A neutral missing tellurium atom in tetragonal lithium gallium telluride [P4₁2₁2] (Te-rich limit) was studied in ML-DFT-r2SCAN, where its energy of formation equals 2.20 eV.
Within ML-r2SCAN+rVV10, bilayer Sr(OH)2 (remark: this method failed a lab check) is found to have a work of adhesion of 0.477 J m-2.
tetragonal KTlRe₂O₈ [I-4] was studied in ML-r2SCAN+rVV10, where its bulk modulus B equals 31.0 GPa.
Within ML-r2SCAN+rVV10 with HSE06 band edges, a missing bismuth atom in trigonal Pb₂Bi₂Se₅ [P-3m1] (remark: further charges may be stable) is found to have a (−/0) acceptor level above the valence band of 0.04 eV.
A single V ↔ Ni site swap in cubic V₆Ni₁₆P₇ [Fm-3m] (charge: 0) was studied in ML-DFT-r2SCAN, where its ΔE for site exchange of a nearby atom pair equals 1.19 eV.
Within ML-DFT-r2SCAN, the (10-10) surface plane of hexagonal DyNiSn [P-62m] is found to have a work function φ of 3.47 eV.
Within ML-r2SCAN, quasi-harmonic to first order, Gd3In5O12 [Ia-3d] is found to have a r2SCAN-calculated average linear thermal expansivity at T = 300 K of 9.0 ×10⁻⁶ K⁻¹.
Within ML-DFT-r2SCAN, a neutral Ta vacancy in Ta5Rh4 [I4/mmm] (Ta-rich) is found to have an energy of formation of 2.28 eV.